Predictions of a model fitted to DFT for known or invented materials (not simulated directly).

[ML-HSE06 + spin-orbit coupling] In0.375Ga0.625As/ZnS0.3125Se0.125Te0.5625 on InP(001) (remark: this method failed a lab check): conduction band offset Ec(second layer) − Ec(first layer) = 0.90 eV
[ML-r2SCAN meta-GGA] ordered Ga₀.₇₅Al₀.₂₅Sb (P-43m, #215): effective mass of electrons = 0.091 m0